Crystal & Space group & System & Theory & Remark & Result \\
\hline
tantalum indium tungsten nitride Ta$_{8}$InW$_{7}$N$_{16}$ & Cmme, no. 67 & (010) surface plane & ML-GGA-PBEsol & - & work function 3.94 eV \\
Mg2ZnTe2Se & Cmc21 & Zn vacancy, in the growth that favours it most & ML-r2SCAN+rVV10 with HSE06 band edges & further charges may be stable & defect formation energy E^f for a mid-gap Fermi level 1.22 eV \\
yttrium cobalt copper carbide Y$_{2}$CoCuC & P4/mmm, no. 123 & - & ML-r2SCAN meta-GGA & - & estimated band gap E$_{g}$ 0.00 eV \\
CrSI in bilayer form & - & - & ML-r2SCAN+rVV10 & this method failed a lab check & ideal work of separation 0.253 J m-2 \\